Estimated by a model fitted to DFT

Q: What does ML-HSE06 give for Sc on Hf's site next to Se on O's site in monoclinic HfO2 (remark: shallow levels aren't counted)?
A: The thermodynamic charge transition level (+1/-1) from the valence band is 2.19 eV.